Surrogate-model predictions

Within ML-predicted r2SCAN+rVV10, hexagonal hafnium(0001) deposited on cubic lanthanum tristannide (110) is found to have a work of separation of 2.69 J/m^2.
P42/mnm Ti2N(110) on P42/mnm MgF2(100) was studied in ML-predicted r2SCAN+rVV10 (remark: this method failed a lab check: work of separation), where its work of separation equals 1.14 J/m^2.
Within ML-predicted r2SCAN+rVV10, Pm-3n Mo3Ge(100) on Fm-3m HfC(100) is found to have a work of separation of 2.78 J/m^2.
Within ML-predicted r2SCAN+rVV10, P4/mmm CoPt(101) on P63/mmc Mo2GaC(0001) is found to have a work of separation of 4.99 J/m^2.
hexagonal YCu5(10-10) deposited on D022 NbGa3(112) was studied in ML-predicted r2SCAN+rVV10, where its work of separation equals 2.77 J/m^2.
Within ML-predicted r2SCAN+rVV10, I41md TaP(001) on P63/m Ca5P3O12F(11-20) (remark: this method failed a lab check: work of separation) is found to have a work of separation of 1.48 J/m^2.
Within ML-predicted r2SCAN+rVV10, orthorhombic platinum silicide (011) deposited on β′-TaRu(110) is found to have a work of separation of 3.77 J/m^2.
Within ML-predicted r2SCAN+rVV10, Td-WTe2(001) deposited on cubic rubidium telluride (111) (remark: this method failed a lab check: work of separation) is found to have a work of separation of 0.24 J/m^2.
Within ML-predicted r2SCAN+rVV10, P63/mmc Os(0001) on P4/mmm FePt(101) is found to have a work of separation of 5.2 J/m^2.
Pm-3m LaSn3(110) on I-42d AgInSe2(110) was studied in ML-predicted r2SCAN+rVV10 (remark: this method failed a lab check: work of separation), where its work of separation equals 1.02 J/m^2.
Within ML-predicted r2SCAN+rVV10, Hf(0001) on NaTaO3(120) (orthorhombic perovskite structure) (remark: this method failed a lab check: a work of adhesion's change between two substrates) is found to have a work of separation of 2.37 J/m^2.
tetragonal rubidium tetrafluoroaluminate (100) deposited on orthorhombic barium zinc oxysulfide (110) was studied in ML-predicted r2SCAN+rVV10, where its work of separation equals 0.59 J/m^2.
cubic Sc3InN(100) deposited on orthorhombic calcium chloride (100) was studied in ML-predicted r2SCAN+rVV10 (remark: this method failed a lab check: work of separation), where its work of separation equals 0.49 J/m^2.
nickel(111) deposited on rock salt-structured magnesium oxide (001) was studied in ML-predicted r2SCAN+rVV10 (remark: this method failed a lab check: a work of adhesion's change between two substrates), where its work of separation equals 1.12 J/m^2.
I4/mcm RbN3(112) on I41/amd BaCu2O2(001) was studied in ML-predicted r2SCAN+rVV10, where its work of separation equals 0.49 J/m^2.
hexagonal niobium diselenide (0001) deposited on tetragonal molybdenum disilicide (101) was studied in ML-predicted r2SCAN+rVV10, where its work of separation equals 1.28 J/m^2.
body-centered tetragonal indium(101) deposited on rhombohedral rubidium iodate (11-20) was studied in ML-predicted r2SCAN+rVV10 (remark: this method failed a lab check: work of separation), where its work of separation equals 0.55 J/m^2.
monoclinic HZO(10-2) [ferroelectric hafnia (210)] deposited on pyroxene-type BiGaO3(001) was studied in ML-predicted r2SCAN+rVV10, where its work of separation equals 1.56 J/m^2.
Within ML-predicted r2SCAN+rVV10, cubic YZn(100) deposited on cubic rubidium chloride (100) (remark: this method failed a lab check: work of separation) is found to have a work of separation of 0.28 J/m^2.
palladium(001) deposited on V-terminated A15-structured trivanadium silicide (111) was studied in ML-predicted r2SCAN+rVV10 (remark: this method has passed no lab check, and failed one on pairs that react), where its work of separation equals 4.68 J/m^2.
C15 YRh2(111) deposited on rhombohedral Ba3Nb2O8(0001) was studied in ML-predicted r2SCAN+rVV10 (remark: this method failed a lab check: work of separation), where its work of separation equals 1.34 J/m^2.
I4/mcm Co2B(101) on Pm-3n V3Si(111) was studied in ML-predicted r2SCAN+rVV10, where its work of separation equals 4.8 J/m^2.
Within ML-predicted r2SCAN+rVV10, Pm-3m LuPd(100) on Fm-3m Ni(110) is found to have a work of separation of 4.3 J/m^2.
Within ML-predicted r2SCAN+rVV10, Fm-3m ThN(111) on Fm-3m RbI(100) (remark: this method failed a lab check: work of separation) is found to have a work of separation of 0.39 J/m^2.
Within ML-predicted r2SCAN+rVV10, rutile iridium oxide (110) deposited on half-Heusler DyNiSb(100) (remark: this method failed a lab check: work of separation) is found to have a work of separation of 3.37 J/m^2.
B2 ErMg(100) deposited on hexagonal molybdenum mononitride (10-10) was studied in ML-predicted r2SCAN+rVV10, where its work of separation equals 3.81 J/m^2.
Within ML-predicted r2SCAN+rVV10, tetragonal AlInAs2(001) [zincblende (100)] deposited on trigonal SrZn2As2(10-11) is found to have a work of separation of 0.76 J/m^2.
rhombohedral bismuth(0001) deposited on cubic thallium bromide (110) was studied in ML-predicted r2SCAN+rVV10 (remark: this method failed a lab check: work of separation), where its work of separation equals 0.33 J/m^2.
Within ML-predicted r2SCAN+rVV10, tantalum(110) deposited on C-terminated antiperovskite-structured Ti3AlC(001) (remark: this method has passed no lab check, and failed one on pairs that react) is found to have a work of separation of 4.2 J/m^2.
Within ML-predicted r2SCAN+rVV10, tetragonal magnesium hydride (110) deposited on orthorhombic thallium iodide (010) is found to have a work of separation of 0.33 J/m^2.
Within ML-predicted r2SCAN+rVV10, cubic lead selenide (110) deposited on cubic silicon(110) is found to have a work of separation of 1.23 J/m^2.
tetragonal hafnium dihydride (112) deposited on tetragonal CoPt(001) was studied in ML-predicted r2SCAN+rVV10, where its work of separation equals 3.56 J/m^2.